Formula  Symmetry  System  Method  Result
tetragonal Sc₃NiPd₂  P4/mmm  -  ML-r2SCAN  Poisson ratio 0.339
P63mc AlN(10-10) on P4/mmm NbIr(110)  -  -  ML-r2SCAN+rVV10  shortest distance across 2.08 Å
orthorhombic GeSe  Pnma  -  ML-r2SCAN with spin–orbit coupling  valence spin splitting coefficient α 0.0000 eV Å
cubic Ru₃Ge  Fm3̄m  -  ML-r2SCAN  lowest plasmon 21.0 eV
orthorhombic Ga₂Fe₂NiIr  Fmmm  -  ML-r2SCAN  lead of parallel spins over the best other order 3 meV per magnetic atom
orthorhombic Nb₃Ti₃B₄  Amm2  -  ML-r2SCAN  permittivity at 633 nm (ε1) 5.1
trigonal LaAlIrO₆  P3̄1c  at 300 K  ML-r2SCAN  four phonon percent of heat carrying phonons scattering 5.53
rhombohedral GaAlSb₂  R3m  -  ML-r2SCAN+rVV10 and r2SCAN  hole polaron binding 2.9 meV